# Learned estimates of DFT results for known or invented materials (not calculations)

ML-r²SCAN+rVV10 gives amorphous W0.36Sb0.08Te0.56 (remark: a learned potential made the glass) a formation energy E_f of 0.0 eV/atom.

ML-r²SCAN+rVV10 predicts that SnAlBa2P (P21/m) has a bulk modulus K of 31 GPa.

ML-DFT (r2SCAN) predicts that Ca2CuScO3Se (P4/nmm) has an optical dielectric constant calculated with r2SCAN of 5.3.

ML-r²SCAN+rVV10 gives a (110)-oriented CsSbF6 surface (Fm-3m) an E_surf of 0.1 J/m2.